README: all listed values are machine-learned estimates of what the stated method would give and should not be cited as calculations or measurements. Some random noise has been added.

In the ML-r2SCAN description of a single B atom replacing Si sitting between the Lu film and the SiGe(110) surface (remark: an idealized interface), the energy of segregation (dopant at the optimal interface site minus dopant in the semiconductor) is -0.95 eV.
Turning to Pd(001) on MgO(110) (rock salt structure) with H at an areal density of 9.4 nm^-2 trapped beneath the film (remark: this method failed a lab check: a work of adhesion's change between two substrates), the ML-r2SCAN+rVV10 impurity-modified work of separation amounts to 1.7 J/m².
The ML-r2SCAN result for the segregation energy (final minus initial energy as the dopant leaves the semiconductor interior for the best interface site) of the TaGe2 (CrSi2 type)/Si(110) interface with the Sc_i defect (remark: an idealized interface) is -2.6 eV.
Our ML-r2SCAN+rVV10 estimate of the relaxed work of adhesion for NiAl(110) on MgF2(110) (rutile structure) with 1.3e15 atoms/cm² of Mn where the two meet (remark: this method failed a lab check: a work of adhesion's change between two substrates) is 0.66 J/m2.
Based on ML-HSE06, the binding energy for the nearest-neighbour pair of one P atom in place of a host Si atom and the Li_i defect in SiGe, ordered as zinc blende (the real alloy is random) (remark: all defects neutral) is estimated at 0.6 eV.
System: a single Mo atom replacing Si next to substitutional Bi on the Si site in silicon; functional: ML-HSE06; binding energy (separated minus paired, all defects neutral): 1.9 eV.
Method: ML-r2SCAN; property: bulk-to-interface segregation energy; structure: a single W interstitial at the boundary between Ge(001) and a film of Ru (remark: an idealized interface); value: -3.7 eV.
For the segregation energy (final minus initial energy as the dopant leaves the semiconductor interior for the best interface site) of N at an interstitial site at the interface of Si(110) with an overlayer of Zr5Ge3 (remark: an idealized interface), ML-r2SCAN yields -2.09 eV.
Within the ML-HSE06 approximation, the neutral-pair binding energy for the nearest-neighbour configuration of the Ru-on-Ge substitution and substitutional Y on the Si site in SiGe, ordered as zinc blende (the real alloy is random) takes the value 1.73 eV.
For substitutional Be at the Ge(001) face beneath a layer of Mo2N (relaxed from COD 1541975) (remark: an idealized interface), ML-r2SCAN gives the bulk-to-interface segregation energy as -0.6 eV.
According to ML-HSE06, the attachment energy (one extra neutral interstitial joining a neutral cluster, positive if bound) for a monovacancy with one In substituted in its first shell in silicon with one C atom in an interstitial position attached equals 5.2 eV.
Evaluating the defect-pair binding energy (all species neutral, positive for attraction) for anatase TiO2 with P on the Ti sublattice sitting right next to a vacancy left by a missing O atom with ML-HSE06 gives about -0.2 eV.
